Provenance: each value below was estimated by a machine-learned model emulating the named method, and none was calculated or measured. Some random noise has been added.

The estimated HSE06 prediction for the complex binding energy (sum of the two neutral formation energies minus that of the neutral pair) of SiGe, ordered as zinc blende (the real alloy is random) containing the Ni interstitial and Cr occupying one Ge site as nearest neighbours is 1.8 eV.
Property: complex binding energy (sum of the two neutral formation energies minus that of the neutral pair); system: a single Ru atom replacing Ge directly beside the Hf interstitial in Ge; estimated HSE06 value: 2.10 eV.
Evaluating the neutral-interstitial binding energy for an interstitial Na atom held at a vacant site bordered by one Se in substitutional positions in silicon with estimated HSE06 gives 2.26 eV.
With the estimated HSE06 functional, the pair binding strength (energy by which the neutral pair lies below its separate neutral constituents) for Ni at a site normally held by Si as a nearest neighbour of Hf at a site normally held by Si in silicon works out to about 1.2 eV.
System: Br occupying one Ge site paired with the Sb_Ge substitutional defect at nearest-neighbour distance in SiGe, ordered as zinc blende (the real alloy is random); functional: estimated HSE06; neutral-pair binding energy (positive when the pair is more stable than its separate neutral parts): about 0.9 eV.
The estimated HSE06 value of the overall binding energy for the dopant-decorated vacancy BiAlV in silicon (remark: all defects neutral) is about 3.18 eV.
For the incremental interstitial binding energy for a vacancy decorated with four Al on adjacent substitutional sites in Ge with interstitial Al attached (remark: all defects neutral), the estimated HSE06 value is about 2.5 eV.
Result for the vacancy-dopant cluster P3V in germanium with one Ta atom in an interstitial position attached, estimated HSE06 level, trap binding energy (last interstitial only, all species neutral, positive if trapped): about 3.7 eV.
